indium silver palladium bromide (InAg₂PdBr₈) (P2/m, no. 10); ML-r²SCAN+rVV10; atomization energy per atom with SOC 2.6 eV atom⁻¹
HfIrZn₂ intermetallic (P4̄3m, no. 215); ML-r2SCAN; atomization energy per atom with SOC 4.4 eV atom⁻¹
sodium hafnium chromium oxide (NaHfCr₂O₇) (C2, no. 5); ML-r2SCAN; atomization energy per atom with SOC 5.5 eV atom⁻¹
PtNbMn2 (P4/mmm); ML-r2SCAN; atomization energy per atom with SOC 4.9 eV atom⁻¹